Predictions of a model fitted to DFT for known or invented materials (not simulated directly)

monoclinic CaGeP$_{4}$O$_{12}$ (space group No. 15) / ML-r2SCAN / vibrational free energy (50 K): 94.2 meV/atom
orthorhombic Cs$_{2}$RbCoF$_{6}$ (space group No. 71) / ML-r2SCAN+U+rVV10 / vibrational free energy (50 K): 34.7 meV/atom
triclinic Ti$_{2}$V$_{2}$O$_{9}$ (space group No. 1) / ML-r2SCAN+U / vibrational free energy (50 K): 75.3 meV/atom
SbTe (space group P63/mmc) / ML-r2SCAN / vibrational free energy (50 K): 14.5 meV/atom
cubic Ni$_{16}$Ag$_{6}$As$_{7}$ (space group No. 225) / ML-r2SCAN+rVV10 / vibrational free energy (50 K): 29.5 meV/atom
rhombohedral PrBiO$_{3}$ (space group No. 161) / ML-r2SCAN / vibrational free energy (50 K): 46.8 meV/atom
trigonal BaMg$_{2}$FeI$_{8}$ (space group No. 164) / ML-r2SCAN / vibrational free energy (50 K): 15.2 meV/atom
tetragonal BaMnSbF (space group No. 129) / ML-r2SCAN / vibrational free energy (50 K): 25.8 meV/atom
orthorhombic Mg$_{4}$Ru$_{3}$O$_{10}$ (space group No. 64) / ML-r2SCAN / vibrational free energy (50 K): 71.8 meV/atom
monoclinic BiAg(SeO$_{3}$)$_{2}$ (space group No. 15) / ML-r2SCAN / vibrational free energy (50 K): 55.3 meV/atom
monoclinic iron orthovanadate (space group No. 13) / ML-r2SCAN+U / vibrational free energy (50 K): 74.0 meV/atom
orthorhombic CrAlS$_{3}$ (space group No. 62) / ML-r2SCAN+rVV10 / vibrational free energy (50 K): 51.3 meV/atom
triclinic MnCoTi$_{2}$O$_{6}$ (space group No. 1) / ML-r2SCAN+U / vibrational free energy (50 K): 67.6 meV/atom
monoclinic ZnCdGa$_{2}$SbAsS$_{2}$ (space group No. 14) / ML-r2SCAN+rVV10 / vibrational free energy (50 K): 31.6 meV/atom
rhombohedral BiLaSe$_{3}$ (space group No. 160) / ML-r2SCAN+rVV10 / vibrational free energy (50 K): 18.8 meV/atom
CdB5O7F3 (space group Cmc21) / ML-r2SCAN / vibrational free energy (50 K): 115.2 meV/atom
triclinic NaCdGaTe$_{3}$ (space group No. 1) / ML-r2SCAN+rVV10 / vibrational free energy (50 K): 18.9 meV/atom
trigonal Sn$_{3}$As$_{2}$S$_{6}$ (space group No. 147) / ML-r2SCAN+rVV10 / vibrational free energy (50 K): 28.9 meV/atom
triclinic SrFe$_{2}$(As$_{2}$O$_{7}$)$_{2}$ (space group No. 2) / ML-r2SCAN+U / vibrational free energy (50 K): 74.4 meV/atom
triclinic Hf$_{3}$SnO$_{8}$ (space group No. 1) / ML-r2SCAN / vibrational free energy (50 K): 67.7 meV/atom
trigonal Ca$_{3}$La$_{6}$SO$_{15}$ (space group No. 163) / ML-r2SCAN / vibrational free energy (50 K): 57.3 meV/atom
La2Co2Ge (space group C2/c) / ML-r2SCAN / vibrational free energy (50 K): 21.4 meV/atom
LaGeB3S7 (space group Cmme) / ML-r2SCAN / vibrational free energy (50 K): 62.3 meV/atom
orthorhombic CuPo$_{2}$Y$_{2}$O$_{8}$ (space group No. 62) / ML-r2SCAN / vibrational free energy (50 K): 57.5 meV/atom
monoclinic BaBi$_{2}$F$_{8}$ (space group No. 12) / ML-r2SCAN / vibrational free energy (50 K): 35.8 meV/atom
monoclinic CuMgVO$_{4}$H (space group No. 15) / ML-r2SCAN / vibrational free energy (50 K): 98.6 meV/atom
Ag6GeO4(SeO4) (space group I41/amd) / ML-r2SCAN / vibrational free energy (50 K): 52.2 meV/atom
rhombohedral Ag$_{3}$SbSe$_{3}$ (space group No. 148) / ML-r2SCAN+rVV10 / vibrational free energy (50 K): 15.8 meV/atom
monoclinic ordered Ni$_{2}$Se$_{0.5}$S$_{2.5}$ (space group No. 12) / ML-r2SCAN+rVV10 / vibrational free energy (50 K): 42.3 meV/atom
cubic platinum manganese (space group No. 221) / ML-r2SCAN / vibrational free energy (50 K): 27.6 meV/atom
monoclinic CaYCuSe$_{3}$ (space group No. 11) / ML-r2SCAN+rVV10 / vibrational free energy (50 K): 25.3 meV/atom
ZnGaPS (space group R3m) / ML-r2SCAN / vibrational free energy (50 K): 42.7 meV/atom